- film of cubic SrZrO3(100) on monoclinic HfZrO4(10-2) [ferroelectric hafnia (210)]: ML-r2SCAN+rVV10 (remark: this method failed a lab check) work of separation 2.28 J/m²
- film of cubic LaRu2(111) on trigonal Ta2C(0001): ML-r2SCAN+rVV10 (remark: this method failed a lab check) work of separation 3.44 J/m²
- film of cubic Nb3Al2C(100) on tetragonal Nb5Ge3(211): ML-r2SCAN+rVV10 (remark: this method failed a lab check) work of separation 4.25 J/m²
- film of SiO2(100) (P4_12_12) on tetragonal MgSb2O6(100): ML-r2SCAN+rVV10 (remark: this method failed a lab check) work of separation 2.63 J/m²
- film of hexagonal NbGe2(0001) on rhombohedral GeSb2Te4(0001): ML-r2SCAN+rVV10 (remark: this method failed a lab check) work of separation 0.92 J/m²
- film of cubic Li(100) on cubic AlSb(110): ML-r2SCAN+rVV10 (remark: this method failed a lab check) work of separation 1.34 J/m²
- film of cubic SrCl2(111) on SiHf(110) (F-43m): ML-r2SCAN+rVV10 (remark: this method failed a lab check) work of separation 0.57 J/m²
- film of hexagonal Tb(0001) on rhombohedral B6O(10-11): ML-r2SCAN+rVV10 (remark: this method failed a lab check) work of separation 4.19 J/m²
- Cmcm NbB(010) on Fd-3m YRh2(111): ML-r2SCAN+rVV10 (remark: this method failed a lab check) work of separation 4.40 J/m²
- film of rhombohedral Y2C(0001) on tetragonal HgCdTe2(112) [zincblende (110)]: ML-r2SCAN+rVV10 (remark: this method failed a lab check) work of separation 2.09 J/m²
- film of tetragonal TiAlN2(001) [rock salt (100)] on tetragonal ZnAl2Te4(100): ML-r2SCAN+rVV10 (remark: this method failed a lab check) work of separation 0.76 J/m²
- film of orthorhombic AlInN2(100) [wurtzite (11-20)] on hexagonal SrTa4O11(11-20): ML-r2SCAN+rVV10 (remark: this method failed a lab check) work of separation 2.00 J/m²